All results below come from a machine-learned surrogate that estimates what the named method would give; none is a calculation or measurement. Some random noise has been added.

[ML-estimated HSE06] The binding energy of the added interstitial for Ge containing an interstitial H atom attached to the vacancy-dopant cluster Mg4V (remark: all defects neutral) is about 2.7 eV.
For B substituting for Si directly beside an interstitial S atom in SiGe, ordered as zinc blende (the real alloy is random), the pair dissociation energy (energy needed to split the neutral pair into isolated neutral defects) expected from ML-estimated HSE06 is 0.6 eV.
Using ML-estimated HSE06, we find that the binding energy (cost of moving the two defects far apart, all species neutral) for the nearest-neighbour pair of the Sb_Ge substitutional defect and Pt at an interstitial site in SiGe, ordered as zinc blende (the real alloy is random) is 0.11 eV.
With ML-estimated HSE06, the interstitial-to-cluster binding energy for the dopant-decorated vacancy As4V in Ge after capturing one Ta atom in an interstitial position (remark: all defects neutral) is 1.8 eV.
For a single Cu interstitial trapped by a monovacancy with two Te substituted in its first shell in germanium, the trapping energy (energy released when the neutral cluster binds one more neutral interstitial) expected from ML-estimated HSE06 is 2.5 eV.
Density functional theory with ML-estimated HSE06 puts the pair binding energy for interstitial F in the first coordination shell of the Ag interstitial in silicon (remark: all defects neutral) at 0.6 eV.
ML-estimated HSE06 predicts the association energy (energy released on pairing, with all species neutral) for the nearest-neighbour configuration of C on the Si sublattice and substitutional Cl in silicon to be 1.0 eV.
As for a complex of one vacancy and three Te on adjoining lattice sites in silicon after capturing an interstitial Hf atom, the capture energy (drop in energy on adding one neutral interstitial to the neutral cluster) with ML-estimated HSE06 comes out at 1.39 eV.
Entry for Cr occupying one Si site as a nearest neighbour of a single Ta interstitial in SiGe (F-43m): ML-estimated HSE06 neutral complex binding energy = 2.5 eV.
In ML-estimated HSE06, the neutral-state binding energy associated with S on the Si sublattice next to the Ca-on-Ge substitution in SiGe is 2.7 eV.
For reference, the ML-estimated HSE06 total binding energy (fully separated minus clustered, neutral charge states throughout) for a vacancy with two Si and two S on neighbouring lattice sites in Ge is 4.4 eV.
Next is silicon with B at an interstitial site sitting right next to an extra Ti atom between lattice sites, where ML-estimated HSE06 puts the pair binding energy (neutral charge states, negative if unbound) at 2.2 eV.
For an interstitial C atom attached to a dopant-vacancy complex of composition Te4V in germanium, the incremental binding energy (separate cluster and interstitial minus the combined complex, all neutral) expected from ML-estimated HSE06 is 0.7 eV.
Result for Al at a site normally held by Si and the Sb_Si substitutional defect in adjacent positions in the silicon lattice, ML-estimated HSE06 level, pair binding energy (neutral charge states, negative if unbound): about 1.8 eV.
Based on ML-estimated HSE06, the neutral-pair binding energy for Cu substituting for Ge immediately neighbouring one F atom in place of a host Ge atom in germanium is estimated at 1.6 eV.
In this work, the binding energy (energy released when two neutral defects form a neutral pair) for a single N interstitial paired with one Ru atom in place of a host Si atom at nearest-neighbour distance in SiGe, ordered as zinc blende (the real alloy is random) at the ML-estimated HSE06 level is about 1.25 eV.
Within the ML-estimated HSE06 approximation, the interstitial trapping energy for an interstitial Zn atom added to the dopant-decorated vacancy P2V in germanium (remark: all defects neutral) takes the value 4.4 eV.
